Output of a DFT surrogate for materials that may not exist (not first-principles results).

ML-r²SCAN+rVV10 with HSE06 band edges predicts that triclinic HfZrO4 (110) [baddeleyite (110)] contacted by α-Ga (100) (remark: this method failed a lab check) has an n-type Schottky barrier height of 1.6 eV.